These calculated values have been blurred a little, so none is exact

Calculations on boron at a gallium site next to a gallium vacancy in wurtzite GaN (space group P63mc) with approximate HSE06 (remark: B_Ga–v_Ga can rearrange into a lower defect) yield a E(0/-1) − E_VBM of 1.2 eV.
With approximate HSE06, we obtain for C on O's site next to Sr on Hf's site in HfZrO4 (space group Pc) (an ordered alloy) (remark: the host may rearrange around C_O–Sr_Hf(+2); the host may rearrange around C_O(+4)) a pair binding energy at total charge +2 of 1.49 eV.
Calculations on Cr in interstitial configuration carrying total charge +3 in garnet Y3Al5O12 (unpaired electrons: 3) with approximate HSE06 yield a hopping barrier for long-range diffusion (in all three dimensions) of 1.23 eV.
With approximate HSE06, we obtain for the Ga_i defect in the first coordination shell of the Ca-on-Ga substitution in β-Ga2O3 a binding energy (positive if they attract) (Ca_Ga(-1) + Ga_i(+3) → Ca_Ga–Ga_i(+2)) of 1.54 eV.
Calculations on niobium on the zirconium site next to a vacant zirconium site in monoclinic ZrO2 (space group P21/c) with approximate HSE06 (remark: v_Zr can rearrange into a lower defect) yield a pair binding energy for a Fermi level at mid-gap of 1.37 eV.
With approximate r2SCAN, we obtain for the +1 state of the N_O–V_O complex in Al2O3 (space group C2/m) (θ-phase) a migration barrier (along [0 1 0]) of 2.9 eV.
Calculations on Zn on Al's site next to a vacancy of N in wurtzite AlN with approximate HSE06 yield a position of the +1/0 level above the VBM of 1.16 eV.
Calculations on the 1NN complex of Si on the B sublattice with a single Si atom replacing B in cubic BN with approximate HSE06 yield a binding energy for all-neutral constituents of 1.84 eV.
With approximate HSE06, we obtain for a nearest-neighbor pair of a Sc vacancy and Si replacing a Sc atom in cubic Sc2O3 (space group Ia-3) (remark: the host may rearrange around Si_Sc–v_Sc(+3); the host may rearrange around v_Sc(+2); a lower state of v_Sc(+2) may be missing) a binding energy (positive if they attract) (Si_Sc(+1) + v_Sc(+2) → Si_Sc–v_Sc(+3)) of 1.63 eV.
Calculations on the nearest-neighbour pair of a single Mg atom replacing Hf and Sc substituting for Hf in m-HfO2 with approximate HSE06 yield a binding energy (positive if they attract) (Fermi level at the conduction band's bottom) of -0.53 eV.
Calculations on the indium vacancy beside substitutional selenium on the phosphorus sublattice in zinc-blende InP (space group F-43m) with approximate HSE06 (remark: Se_P–v_In(+1) can rearrange into a lower defect; Se_P–v_In can rearrange into a lower defect; v_In(0) can rearrange into a lower defect; the host may rearrange around v_In(0); v_In can rearrange into a lower defect) yield a charge-conserving binding energy for Se_P(+1) + v_In(0) → Se_P–v_In(+1) of 0.23 eV.
Calculations on a complex of a sulfur atom occupying an arsenic site and a sulfur atom occupying an arsenic site in zinc-blende GaAs (space group F-43m) with approximate HSE06 (remark: the host may rearrange around S_As–S_As(0)) yield a binding energy (positive if they attract) (between neutral defects) of 0.33 eV.
With approximate HSE06, we obtain for the 1NN complex of Ge on the C sublattice with the H interstitial in C (space group Fd-3m) (remark: Ge_C–H_i(0) is lower with its parts further apart) a transition level above valence band (+1/0) of 2.38 eV.
With approximate HSE06, we obtain for a complex of La on the Hf site and Si replacing a Hf atom in hafnon (HfSiO4) a binding energy associated with La_Hf(-1) + Si_Hf(-2) → La_Hf–Si_Hf(-3) of -0.43 eV.
With approximate HSE06, we obtain for a complex of a N_O substitution and substitutional nitrogen on the oxygen sublattice in bixbyite Y2O3 (remark: N_O–N_O(+4) may not be converged; the host may rearrange around N_O–N_O(+4)) a +4/+3 level, VBM-referenced of 0.83 eV.
With approximate r2SCAN, we obtain for the interstitial Ni atom in the 0 charge state in AlAs (space group F-43m) (zinc-blende) a kinetic barrier to long-range diffusion (in all three dimensions) of 1.23 eV.
With approximate r2SCAN, we obtain for interstitial H atoms with charge +1 in SnO2 (rutile) an energy barrier for diffusion (excluding formation) (along [0 0 1]) of 0.56 eV.
With approximate HSE06, we obtain for one P atom in place of a host Si atom paired with the B_Si substitutional defect at nearest-neighbour distance in β-Si3N4 (remark: some electrons of B_Si–P_Si(-4) may be the host's own; B_Si–P_Si(-4) may not be converged) a E_C − ε(-2/-4) of 0.07 eV.
Calculations on Be at a Si site paired with F at a C site in 4H-SiC with approximate HSE06 yield a binding energy of the pair in charge state +1 of 4.12 eV.
Calculations on the +2 state of Zn(i) in LiTaO3 (rhombohedral) with approximate HSE06 yield a migration enthalpy (within the (0 0 1) plane) of 1.9 eV.
Calculations on N on O's site next to interstitial F in bixbyite In2O3 (space group Ia-3) with approximate HSE06 (remark: N_O–F_i(0) can rearrange into a lower defect; the host may rearrange around N_O–F_i(0); N_O–F_i can rearrange into a lower defect; F_i can rearrange into a lower defect) yield a stabilization energy of the pair in N_O(+1) + F_i(-1) → N_O–F_i(0) of 0.72 eV.
Calculations on the 0 state of diffusing Pd interstitials in silicon with approximate r2SCAN yield a diffusion barrier (in all three dimensions) of 0.48 eV.
Calculations on an interstitial H atom as a nearest neighbour of a single S vacancy in 2H-WS2 (space group P63/mmc) with approximate HSE06 yield a charge-conserving binding energy for v_S(0) + H_i(+1) → v_S–H_i(+1) of 0.88 eV.
Calculations on the nearest-neighbour pair of a single Mg atom replacing Ti and La on the Sr sublattice in antiferrodistortive SrTiO3 with approximate HSE06 (remark: sensitive to the host's soft mode; the perfect host can distort, which the reference lacks; the host may rearrange around La_Sr–Mg_Ti(+1)) yield a +1/-1 level relative to the VBM of 0.93 eV.